Approximate values: calculated results with some random noise added.

The approximate HSE06+SOC number for the Φ_Bn shift of the Si0.5Ge0.5/amorphous Ti0.50(Si,Ge)0.50 interface (sample 15) with Sn in place of Si at site 1 of layer 3 (neighboring atoms: 2 Ge and 2 Si) is -0.19 eV.
Question: For the Al impurity occupying Si site 5 in layer 1 of an amorphous Ti0.50Si0.50 contact to Si (1 Ti and 4 Si neighbors, wide sample 6), what is the Φ_Bn shift in approximate r2SCAN (Ansatz, on VASP's structure)? Answer: 0.17 eV.
For As for Si in plane 1 (site 1, with 2 Pt and 2 Si as neighbours) at a contact of amorphous Pt0.50Si0.50 on Si, sample 2, the approximate HSE06+SOC Φ_Bn shift is -0.1 eV.
The approximate r2SCAN (VASP, relaxed) result for the Φ_Bn shift of Al for Ge in plane 5 (site 3, with 1 Ge and 3 Si as neighbours) at a contact of amorphous Ti0.50(Si,Ge)0.50 on Si0.5Ge0.5, sample 4 is about 0.8 eV.
At the approximate r2SCAN (VASP, relaxed) level, the Φ_Bn shift for sample 3 of silicon contacted by amorphous Ti0.33Si0.67 with the Si atom at site 3 of plane 1 (adjacent to 1 Ti and 4 Si) replaced by C is about 0.1 eV.
The approximate r2SCAN (VASP, relaxed, force limit: 0.02, k points: 4, spin orbit: False) result for the Φ_Bn shift of a-Ti0.50Si0.50/Si (contact sample 3, dopant: Sn_Si, plane 3, site 1, NN: 4 Si) is -0.22 eV.
The approximate r2SCAN (VASP, relaxed, k points: 3) Φ_Bn shift for substitutional C on Ge site 24 (7 Ti neighbors) in the amorphous Ti0.50(Si,Ge)0.50 contact layer on Si0.5Ge0.5 (wide sample 6) is about -0.10 eV.
